Estimated by a model fitted to DFT

The Fe_Zn-V_Zn pair carrying total charge +1 in ZnSe (F-43m) (zinc-blende) was studied in estimated r2SCAN, where its hopping barrier for long-range diffusion equals 1.73 eV.
Within ML-predicted HSE06, the S_Ge-Sn_Ge complex in zinc-blende SiGe (an ordered alloy) is found to have a binding energy in the neutral charge state of 0.19 eV.
Mn on Al's site next to interstitial Li in 2H-AlN was studied in ML-predicted HSE06, where its fixed-charge binding energy for Mn_Al(0) + Li_i(+1) → Mn_Al–Li_i(+1) equals 0.26 eV.
The Be_Si-Hf_Si complex in β-Si3N4 was studied in ML-predicted HSE06, where its charge-conserving binding energy for Be_Si(0) + Hf_Si(0) → Be_Si–Hf_Si(0) equals 0.71 eV.
A nearest-neighbor pair of a F_i interstitial and a chlorine atom at an interstitial site in zinc-blende AlAs was studied in estimated HSE06, where its binding energy (positive if they attract) (Cl_i(-1) + F_i(-1) → Cl_i–F_i(-2)) equals 0.05 eV.
Ga interstitial carrying total charge 0 in zinc-blende ZnTe was studied in ML-estimated HSE06, where its migration barrier equals 0.76 eV.
Interstitial Fe atoms, q = +2 in SnO (P4/nmm) (tetragonal) was studied in ML-predicted HSE06, where its long-range migration barrier equals 0.66 eV.
O at a site normally held by Sr directly beside the Cu interstitial in tetragonal SrTiO3 (I4/mcm) was studied in ML-estimated HSE06 (remark: shallow levels aren't counted), where its transition level above valence band (+1/0) equals 2.43 eV.
Within ML-r2SCAN, C_i, q = -2 in In2O3 (bixbyite) is found to have an activation energy for migration of 1.93 eV.
Mobile interstitial Al [-1] in cubic BN was studied in ML-HSE06, where its migration enthalpy equals 2.71 eV.
Within surrogate HSE06, Sr substituting for Sc beside C replacing an O atom in cubic Sc2O3 (Ia-3) is found to have an energy lowering upon pairing, C_O(-1) + Sr_Sc(-1) → C_O–Sr_Sc(-2) of -0.29 eV.
Within ML-HSE06, an extra, interstitial Cu atom beside a Ti atom occupying a Ga site in zinc-blende GaAs is found to have a stabilization energy of the pair in Ti_Ga(0) + Cu_i(+1) → Ti_Ga–Cu_i(+1) of 0.23 eV.